Machine-learning estimates for real and hypothetical materials:

compound & functional & remark & result \\
\hline
SrSn$_{2}$As$_{2}$(0001) [R$\bar{3}$m]/BeSiN$_{2}$(100) [Pna2$_{1}$] Schottky contact & ML-r2SCAN+rVV10 with HSE06 band edges & this method failed a lab check & electron barrier 3.54 eV \\
GaP/CdSe on GaAs(110) & ML-HSE06 with spin–orbit coupling & this method failed a lab check & electron barrier from the first layer into the second -0.68 eV \\